Machine-learning estimates, not calculations

Within ML-r2SCAN+rVV10, Pd$_{2}$B (010) [Pnnm] covered by Ru$_{7}$B$_{3}$ (11$\bar{2}$0) [P6$_{3}$mc] is found to have a separation work of 4.24 J m⁻². Within ML-r2SCAN+rVV10, LiZn (100) [Fd$\bar{3}$m] covered by Cd (10$\bar{1}$1) [P6$_{3}$/mmc] is found to have a separation work of 1.88 J m⁻². Within ML-r2SCAN+rVV10, Fm-3m Co2MnAl(100) on P21/c Pt5Se4(001) is found to have a separation work of 2.74 J m⁻². Within ML-r2SCAN+rVV10, FePt (101) [P4/mmm] covered by Tl (10$\bar{1}$0) [P6$_{3}$/mmc] is found to have a separation work of 1.99 J m⁻². Within ML-r2SCAN+rVV10, TiS$_{3}$ (001) [P2$_{1}$/m] covered by Ba$_{3}$In$_{2}$O$_{6}$ (001) [I4/mmm] is found to have a separation work of 0.38 J m⁻². Within ML-r2SCAN+rVV10, R-3m CuInO2(11-20) on P4/nmm PbClF(001) is found to have a separation work of 0.45 J m⁻². Within ML-r2SCAN+rVV10, W (110) [Im$\bar{3}$m] covered by CoSn$_{2}$ (101) [I4/mcm] is found to have a separation work of 3.48 J m⁻². Within ML-r2SCAN+rVV10, Pm-3m ZrRh3(111) on 4H SiC(11-20) (remark: this method failed a lab check: work of separation) is found to have a separation work of 4.28 J m⁻². Within ML-r2SCAN+rVV10, PtSe$_{2}$ (0001) [P$\bar{3}$m1] covered by Nb$_{3}$B$_{2}$ (100) [P4/mbm] is found to have a separation work of 1.96 J m⁻². Within ML-r2SCAN+rVV10, SrSn (001) [Cmcm] covered by Ir$_{2}$Si (001) [Pnma] is found to have a separation work of 2.06 J m⁻². Hf (10$\bar{1}$0) [P6$_{3}$/mmc] covered by W (110) [Im$\bar{3}$m] was studied in ML-r2SCAN+rVV10, where its separation work equals 5.04 J m⁻². Within ML-r2SCAN+rVV10, Fm-3m Ag(111) on Pm-3m LaZn(110) is found to have a separation work of 2.01 J m⁻². R-3c Ga2O3(01-12) on P4/mbm RbAlF4(001) was studied in ML-r2SCAN+rVV10, where its separation work equals 0.29 J m⁻². the V (110)–InTaO$_{4}$ (010) interface was studied in ML-r2SCAN+rVV10 (remark: this method failed a lab check: a work of adhesion's change between two substrates), where its ideal work of separation (W$_{sep}$) equals 3.17 J m⁻². AlAs (100) [F$\bar{4}$3m] covered by LaZn$_{5}$ (10$\bar{1}$0) [P6/mmm] was studied in ML-r2SCAN+rVV10 (remark: this method failed a lab check: work of separation), where its separation work equals 2.1 J m⁻². Cu$_{3}$NbSe$_{4}$ (110) [P$\bar{4}$3m] covered by Ta (110) [Im$\bar{3}$m] was studied in ML-r2SCAN+rVV10 (remark: this method failed a lab check: work of separation), where its separation work equals 1.92 J m⁻². Xe (100) [Fm$\bar{3}$m] covered by GeTe (11$\bar{2}$0) [R3m] was studied in ML-r2SCAN+rVV10, where its separation work equals 0.18 J m⁻². Within ML-r2SCAN+rVV10, Ca$_{3}$WO$_{6}$ (10$\bar{1}$) [P2$_{1}$/c] covered by InS (100) [Pnnm] is found to have a separation work of 0.61 J m⁻². Within ML-r2SCAN+rVV10, ZnSe (110) [F$\bar{4}$3m] covered by TbAs (100) [Fm$\bar{3}$m] (remark: this method failed a lab check: work of separation) is found to have a separation work of 0.56 J m⁻². the Na (110)–CoSi$_{2}$ (111) interface was studied in ML-r2SCAN+rVV10 (remark: this method has passed no lab check, and failed one on pairs that react), where its ideal work of separation (W$_{sep}$) equals 1.78 J m⁻². I4/mcm Mo2B(101) on Pm-3m Sc3InN(100) was studied in ML-r2SCAN+rVV10, where its separation work equals 3.53 J m⁻². LiO (11$\bar{2}$0) [P6$_{3}$/mmc] covered by LaPt$_{2}$ (110) [Fd$\bar{3}$m] was studied in ML-r2SCAN+rVV10 (remark: this method failed a lab check: work of separation), where its separation work equals 3.68 J m⁻². P6/mmm LaZn5(10-10) on Pnma Ni2Si(101) was studied in ML-r2SCAN+rVV10, where its separation work equals 3.13 J m⁻². KErS$_{2}$ (10$\bar{1}$4) [R$\bar{3}$m] covered by LuRh$_{2}$ (100) [Fd$\bar{3}$m] was studied in ML-r2SCAN+rVV10 (remark: this method failed a lab check: work of separation), where its separation work equals 1.32 J m⁻².